Estimates for ideal, clean interfaces

compound; functional; remark; work of separation [J m-2]
tetragonal MnIr(101) on hexagonal NbAu2(10-10); surrogate r²SCAN+rVV10; -; 4.5
Pnma PtSi(011) on P-3m1 La2O2S(0001); surrogate r²SCAN+rVV10; this method failed a lab check: work of separation; 1.6
Fm-3m LaBi(100) on P-3m1 BaMg2Bi2(10-11); surrogate r²SCAN+rVV10; this method failed a lab check: work of separation; 0.8
cubic LuRh2(110) on kesterite-type Cu2ZnSnS4(001); surrogate r²SCAN+rVV10; this method failed a lab check: work of separation; 2.6
orthorhombic NiGe(001) on orthorhombic Cs2P3(001); surrogate r²SCAN+rVV10; this method failed a lab check: work of separation; 0.4
monoclinic Pt5Se4(001) on A15 Nb3Au(110); surrogate r²SCAN+rVV10; -; 3.5
tetragonal TiGa3(101) on hexagonal V2AlC(0001); surrogate r²SCAN+rVV10; -; 4.1
C11b TaNi2(110) on hexagonal C(0001); surrogate r²SCAN+rVV10; -; 0.8
HfO2(001) (Pbca) on monoclinic LuNbO4(110); surrogate r²SCAN+rVV10; -; 1.4
tetragonal HfH2(101) on orthorhombic YGe(111); surrogate r²SCAN+rVV10; -; 1.8
face-centered cubic Ac(111) on tetragonal AgGaSe2(101); surrogate r²SCAN+rVV10; this method failed a lab check: work of separation; 1.9
R-3m Ba2PCl(10-14) on I41/amd HfSiO4(110); surrogate r²SCAN+rVV10; -; 0.6
Pm-3n Nb3Sn(110) on P63/mmc BaAgP(10-10); surrogate r²SCAN+rVV10; this method failed a lab check: work of separation; 2.2
α-Ti2Se(100) on tetragonal Fe2B(001); surrogate r²SCAN+rVV10; -; 4.1
tetragonal ZrSiS(001) on rhombohedral Ni3S2(10-11); surrogate r²SCAN+rVV10; -; 0.7
Pm-3m HfRu(110) on Pm-3m Rb3AuO(110); surrogate r²SCAN+rVV10; this method failed a lab check: work of separation; 1.5
hexagonal NaO(10-10) on orthorhombic KAs(001); surrogate r²SCAN+rVV10; -; 0.8
trigonal Ti2O(0001) on 4H SiC(10-10); surrogate r²SCAN+rVV10; this method failed a lab check: work of separation; 4.8
body-centered cubic W(110) on inverse perovskite Ti3InN(110); surrogate r²SCAN+rVV10; -; 4.4
Fm-3m Au(110) on R-3m CuCrO2(1-102); surrogate r²SCAN+rVV10; this method failed a lab check: work of separation; 1.3
Pnma Fe3C(010) on P6/mmm TaB2(0001); surrogate r²SCAN+rVV10; -; 5.1
P21/c LaVO4(010) on P-3m1 La2O3(0001); surrogate r²SCAN+rVV10; -; 0.8
Pm-3m HoRh(110) on P63/mcm Zr5Al3C(10-10); surrogate r²SCAN+rVV10; -; 3.1
cubic TiW(110) [bcc (110)] on cubic TaN(100); surrogate r²SCAN+rVV10; -; 3.5